Surrogate-model predictions for possibly hypothetical materials (not calculations).

Formula & Symmetry & System & Method & Formation enthalpy [eV] \\
\hline
ordered PdGe$_{0.125}$Si$_{0.875}$ & P$\bar{1}$, triclinic & neutral vacancy on the Pd sublattice (V$_{\mathrm{Pd}}$), palladium-rich environment & ML-r2SCAN & 1.98 \\